# Values estimated by a neural network (not calculations)

SnGe₃S₄ (R3m), Ge_Sn + Sn_Ge antisite pair, charge: 0; ML-r2SCAN+rVV10; antisite pair formation energy (nearby sites): -0.05 eV
PdGa₂ (Fm-3m), Pd_Ga + Ga_Pd antisite pair, charge: 0; ML-r2SCAN meta-GGA; antisite pair formation energy (nearby sites): 1.29 eV
Ir3Al (Pm-3n), Al and Ir on each other's sites, charge: 0; ML-r2SCAN meta-GGA; antisite pair formation energy (nearby sites): 1.00 eV
Mg₉In₃Ag₄Rh₈ (P-62m), Mg_Ag + Ag_Mg antisite pair, charge: 0; ML-r2SCAN meta-GGA; antisite pair formation energy (nearby sites): 0.28 eV
Rh₂B (Pnma), B_Rh + Rh_B antisite pair, charge: 0; ML-r2SCAN meta-GGA; antisite pair formation energy (nearby sites): 3.78 eV
ZnIrNbO₆ (P4₂nm), Ir_Zn + Zn_Ir antisite pair, charge: 0; ML-r2SCAN meta-GGA; antisite pair formation energy (nearby sites): 0.64 eV
Y₃Sn₅ (Cmcm), Y_Sn + Sn_Y antisite pair, charge: 0; ML-r2SCAN meta-GGA; antisite pair formation energy (nearby sites): 1.62 eV
triclinic RbLiSeO<sub>3</sub>·2H<sub>2</sub>O (P1), Li–Rb exchange defect, charge: 0; ML-r2SCAN meta-GGA; antisite pair formation energy (nearby sites): 1.30 eV
Sm₄Zn₃Co₂ (P2/m), Zn_Sm + Sm_Zn antisite pair, charge: 0; ML-r2SCAN meta-GGA; antisite pair formation energy (nearby sites): 1.53 eV
Hf₂O (I4/mmm), O_Hf + Hf_O antisite pair, charge: 0; ML-r2SCAN meta-GGA; antisite pair formation energy (nearby sites): 7.62 eV
La₆Al₃In₄Mo₆ (Pnma), Al_Mo + Mo_Al antisite pair, charge: 0; ML-r2SCAN meta-GGA; antisite pair formation energy (nearby sites): 0.71 eV
MoGe2 (I4/mmm), Mo and Ge on each other's sites, charge: 0; ML-r2SCAN meta-GGA; antisite pair formation energy (nearby sites): 4.62 eV
CoMn (Pmma), Co_Mn + Mn_Co antisite pair, charge: 0; ML-r2SCAN meta-GGA; antisite pair formation energy (nearby sites): 0.02 eV
YRuGa (Pnma), Ru_Ga + Ga_Ru antisite pair, charge: 0; ML-r2SCAN meta-GGA; antisite pair formation energy (nearby sites): 1.09 eV
Co₂OF₃ (Imma), O_F + F_O antisite pair, charge: 0; ML-r2SCAN+U; antisite pair formation energy (nearby sites): 0.44 eV
triniobium aluminide (Pm-3n), Al_Nb + Nb_Al antisite pair, charge: 0; ML-r2SCAN meta-GGA; antisite pair formation energy (nearby sites): -0.07 eV
Pt₉CuIn₂ (P4/mmm), Cu_Pt + Pt_Cu antisite pair, charge: 0; ML-r2SCAN meta-GGA; antisite pair formation energy (nearby sites): -0.02 eV
GeAuO (I4/mmm), Au_Ge + Ge_Au antisite pair, charge: 0; ML-r2SCAN meta-GGA; antisite pair formation energy (nearby sites): 1.70 eV
Sr₂PtAl (R3m), Sr_Pt + Pt_Sr antisite pair, charge: 0; ML-r2SCAN meta-GGA; antisite pair formation energy (nearby sites): 3.17 eV
Ba₂CaGe₂OS₆ (P-1), Ge_Ca + Ca_Ge antisite pair, charge: 0; ML-r2SCAN meta-GGA; antisite pair formation energy (nearby sites): 2.66 eV
HC₃Se₄ (I-42d), Se_C + C_Se antisite pair, charge: 0; ML-r2SCAN meta-GGA; antisite pair formation energy (nearby sites): 2.74 eV
ScSe2 (P-3m1), Sc and Se on each other's sites, charge: 0; ML-r2SCAN+rVV10; antisite pair formation energy (nearby sites): 3.00 eV
orthorhombic cadmium diphosphide, Cd_P + P_Cd antisite pair, charge: 0; ML-r2SCAN meta-GGA; antisite pair formation energy (nearby sites): 2.73 eV
La₄MnOSe₆ (P6₃mc), La_Mn + Mn_La antisite pair, charge: 0; ML-r2SCAN meta-GGA; antisite pair formation energy (nearby sites): 1.99 eV